Machine-learning estimates, not calculations

{"formula": "InGaZnO4", "sg": "P2/m", "case": "Ga on Zn's site next to Ta on Zn's site, an ordered alloy", "xc": "ML-predicted HSE", "remark": "shallow levels aren't counted", "transition level below conduction band (+3/+2) [eV]": 0.6}
{"formula": "zinc-blende GaP", "sg": "F4̄3m, No. 216", "case": "Nb–Be defect pair (Nb_Ga–Beᵢ)", "xc": "ML-predicted HSE", "remark": "shallow levels aren't counted", "transition level below conduction band (0/-1) [eV]": 0.22}
{"formula": "4H-SiC", "case": "La–O defect pair (LaC–OC)", "xc": "ML-HSE", "remark": "shallow levels aren't counted", "transition level below conduction band (+1/0) [eV]": 0.75}
{"formula": "beta-Si₃N₄", "case": "In–Li defect pair (InSi–LiSi)", "xc": "surrogate HSE", "remark": "shallow levels aren't counted", "transition level below conduction band (-2/-3) [eV]": 3.19}
{"formula": "α-quartz SiO₂", "sg": "P3₂21, No. 154", "case": "Cd–vacancy defect pair (CdSi–VO)", "xc": "ML-HSE", "remark": "shallow levels aren't counted", "transition level below conduction band (+1/0) [eV]": 6.04}
{"formula": "wurtzite GaN", "case": "La–F defect pair (La_Ga–Fᵢ)", "xc": "ML-HSE", "remark": "shallow levels aren't counted", "transition level below conduction band (+1/0) [eV]": 2.64}
{"formula": "wurtzite ZnO", "sg": "P6₃mc, No. 186", "case": "C–Se defect pair (CO–SeO)", "xc": "ML-estimated HSE", "remark": "shallow levels aren't counted", "transition level below conduction band (+2/+1) [eV]": 1.55}
{"formula": "C", "sg": "Fd-3m", "case": "I on C's site next to interstitial F", "xc": "ML-predicted HSE", "remark": "shallow levels aren't counted", "transition level below conduction band (+2/+1) [eV]": 3.21}
{"formula": "diamond cubic Si", "sg": "Fd-3m", "case": "Al on Si's site next to Pd on Si's site", "xc": "ML-predicted HSE", "remark": "shallow levels aren't counted", "transition level below conduction band (+1/0) [eV]": 0.76}
{"formula": "MgO", "sg": "Fm3̄m, No. 225", "case": "I–Ni defect pair (I_O–Niᵢ)", "xc": "ML-estimated HSE", "remark": "shallow levels aren't counted", "transition level below conduction band (+3/+2) [eV]": 4.65}
{"formula": "rutile SnO₂", "case": "Ca–H defect pair (Ca_Sn–Hᵢ)", "xc": "estimated HSE", "remark": "shallow levels aren't counted", "transition level below conduction band (+1/0) [eV]": 2.25}
{"formula": "cubic CdTe", "case": "Cl–Hf defect pair (ClTe–HfCd)", "xc": "surrogate HSE", "remark": "shallow levels aren't counted", "transition level below conduction band (+3/+1) [eV]": 0.54}